Neural-network predictions (not first-principles results).

ML-r²SCAN run on K4ReO4 (space group C2/m) finished: predicted band gap = 0.6 eV
ML-r²SCAN run on ScTi3Co2B3 (space group Immm, No. 71) finished: plasma frequency = 2.8 eV